# Estimates from a network trained on simulations

With ML-r2SCAN+rVV10, we obtain for CuPd(110) on TaSi2(11−21) (C40 structure) (remark: this method failed a lab check) a work of separation of 3.87 J/m².
With ML-r2SCAN+rVV10, we obtain for Bi(0001) on Ta-ended Ta2N(10−11) (ε-Fe2N structure) (remark: this method failed a lab check) a work of separation of 2.45 J/m².
With ML-r2SCAN+rVV10, we obtain for Al3Sc (111) deposited on C49-type HfSi2 (111) (remark: this method failed a lab check) a work of separation of 2.14 J/m².
Calculations on Rh(111) on Ti-ended Ti2AlN(0001) (211 MAX structure) with ML-r2SCAN+rVV10 (remark: this method failed a lab check) yield a work of separation of 6.41 J/m².
Calculations on Cu (001) deposited on wurtzite-type BeO (10−10) with ML-r2SCAN+rVV10 (remark: this method failed a lab check) yield a work of separation of 0.71 J/m².
Calculations on Li (110) deposited on fluorite-type CaF2 (111) with ML-r2SCAN+rVV10 (remark: this method failed a lab check) yield a work of separation of 0.41 J/m².
Calculations on Ni(001) on SiC(11−20) (4H structure) with ML-r2SCAN+rVV10 (remark: this method failed a lab check) yield a work of separation of 3.63 J/m².
With ML-r2SCAN+rVV10, we obtain for Ni (001) deposited on matlockite-type LaOBr (001) (remark: this method failed a lab check) a work of separation of 0.66 J/m².
Calculations on Ni (001) deposited on spinel-type ZnGa2O4 (001) with ML-r2SCAN+rVV10 (remark: this method failed a lab check) yield a work of separation of 1.67 J/m².
Calculations on Ag(001) on MgF2(101) (rutile structure) with ML-r2SCAN+rVV10 (remark: this method failed a lab check) yield a work of separation of 0.46 J/m².
With ML-r2SCAN+rVV10, we obtain for Cu (111) deposited on delafossite-type PdCoO2 (01−12) (remark: this method failed a lab check) a work of separation of 2.11 J/m².
With ML-r2SCAN+rVV10, we obtain for Ir(001) on Hf-ended HfB2(0001) (aluminium diboride structure) (remark: this method failed a lab check) a work of separation of 6.57 J/m².